Calculated results with some random noise added

With approximate HSE06, we obtain for N on S's site next to O on S's site in 2H-MoS2 (P63/mmc) (remark: N_S–O_S(0) has its parts in two layers) a binding energy Eb (positive if bound) for neutral defects of 0.32 eV.
With approximate HSE06, we obtain for the gallium-antimony pair (Ga(Sn)–Sb(Sn)) in tetragonal rutile SnO2 a binding energy Eb (positive if bound) for Ga(Sn)^{•} + Sb(Sn)^{•} → (Ga(Sn)-Sb(Sn))^{••} of -0.27 eV.
With approximate HSE06, we obtain for the germanium-hafnium pair (Ge(Ga)–Hf(Ga)) in monoclinic Ga2O3 a binding energy Eb (positive if bound) for Fermi energy at mid-gap of 0.17 eV.
Calculations on Mg on Ga's site next to Zn on Ga's site in wurtzite GaN (P63mc) with approximate HSE06 yield a binding energy Eb (positive if bound) for Mg(Ga)^{×} + Zn(Ga)^{×} → (Mg(Ga)-Zn(Ga))^{×} of 0.36 eV.
Calculations on Sr on Hf's site next to Sr on Hf's site in monoclinic HfO2 (P21/c) with approximate HSE06 (remark: the host may rearrange around Sr_Hf–Sr_Hf(0); the host may rearrange around Sr_Hf(0)) yield a binding energy Eb (positive if bound) for neutral defects of 1.51 eV.
With approximate HSE06, we obtain for the lithium-vacancy pair (Li(Zn)–V(Ga)) in ZnGaInO4 (#10) (ordered alloy) (remark: the host may rearrange around Li_Zn–v_Ga(-1); Li_Zn–v_Ga can rearrange into a lower defect; the host may rearrange around v_Ga(0); v_Ga can rearrange into a lower defect) a binding energy Eb (positive if bound) for Li(Zn)′ + V(Ga)^{×} → (Li(Zn)-V(Ga))′ of 0.6 eV.
Calculations on the carbon-nitrogen pair (C(Si)–N(O)) in α-quartz SiO2 with approximate HSE06 yield a binding energy Eb (positive if bound) for C(Si)^{×} + N(O)′ → (C(Si)-N(O))′ of 0.63 eV.
Calculations on the hafnium-zirconium pair (Hf(Y)–Zr(Y)) in bixbyite Y2O3 with approximate HSE06 yield a binding energy Eb (positive if bound) for Hf(Y)^{×} + Zr(Y)^{×} → (Hf(Y)-Zr(Y))^{×} of 0.51 eV.
Calculations on the copper-sulfur pair (Cu(Zn)–S(O)) in wurtzite ZnO with approximate HSE06 (remark: Cu_Zn–S_O(+4) may not be converged; Cu_Zn–S_O can rearrange into a lower defect; the host may rearrange around S_O(+2)) yield a binding energy Eb (positive if bound) for Cu(Zn)^{•} + S(O)^{••} + h⁺ → (Cu(Zn)-S(O))^{••••} of 1.45 eV.
With approximate HSE06, we obtain for a vacancy of In next to a vacancy of O in bixbyite In2O3 (Ia-3) a binding energy Eb (positive if bound) for V(In)′′′ + V(O)^{••} → (V(In)-V(O))′ of 3.01 eV.
Calculations on the aluminum-titanium pair (Al(Hf)–Ti(Hf)) in ordered Hf0.5Zr0.5O2 (#7) (ordered alloy) with approximate HSE06 (remark: Al_Hf–Ti_Hf can rearrange into a lower defect) yield a binding energy Eb (positive if bound) for Al(Hf)^{×} + Ti(Hf)^{×} → (Al(Hf)-Ti(Hf))^{×} of 0.18 eV.
Calculations on a carbon–silicon divacancy (V(C)–V(Si)) in 4H-SiC with approximate HSE06 (remark: v_Si can rearrange into a lower defect) yield a binding energy Eb (positive if bound) for neutral defects of 4.19 eV.